Estimates from a network trained on simulations (not calculations).

La4CoC (space group Ibam) by ML-hybrid DFT (HSE06) → predicted band gap 0.00 eV
Pt12GeSi3 (space group R-3m) by ML-DFT (r2SCAN) → heat of formation -0.45 eV atom⁻¹
Y2NiZrO6 (11-2) (space group P21/c) by ML-r2SCAN+U → surface energy γ 1.36 J m⁻²
MoSn2 (space group P6222), Mo and Sn on each other's sites, charge: 0 by ML-DFT (r2SCAN) → formation energy of a pair of neighbouring anti-site defects 2.92 eV
BaCu2O2 (space group I41/amd), point defect In_Ba by ML-hybrid DFT (HSE06) (remark: further charges may be stable) → E(0/+1) - E_VBM 1.25 eV
amorphous Y38Al37Ti25 oxide by ML-DFT (r2SCAN) (remark: a learned potential made the glass) → E_form -3.35 eV atom⁻¹
Y3In5O12 (space group C2/m) by ML-DFT (r2SCAN) → shear modulus 58 GPa
PdS (space group Fm-3m) by ML-DFT (r2SCAN) → shear modulus 27.1 GPa
NH4H2AsO4 (space group C2/m) by ML-r2SCAN+rVV10 → shear modulus 13.4 GPa
YCo2ScO6 (space group P31m) by ML-r2SCAN+U (remark: without LO-TO splitting) → ω_max(Γ) 685 cm^-1
film of Pd5In3 on Ge (111) by ML-r2SCAN with HSE06 band edges (remark: this method failed a lab check) → n-type SBH 0.65 eV
Ca6SnS8 (space group Fm-3m) by an ML model of an optimally tuned hybrid with spin-orbit coupling → predicted band gap 2.90 eV
Nb3Au2 (space group I4/mmm), Nb interstitial migration, path: the easiest by ML-r2SCAN on a learned potential's paths → activation energy for migration 0.22 eV
BaTm2Al6Sn3 (space group P-3m1) by ML-DFT (r2SCAN) → heat of formation -0.37 eV atom⁻¹
Si3N4 (space group P63/m), point defect P_N by ML-hybrid DFT (HSE06) (remark: further charges may be stable) → E(0/+1) - E_VBM 0.90 eV
InGaAs (In fraction 0.4375)/In0.1875Al0.8125As0.75Sb0.25 heterostructure grown on InP(001) by ML-HSE06 with spin–orbit coupling (remark: this method failed a lab check) → conduction band offset (second layer relative to the first layer) 0.88 eV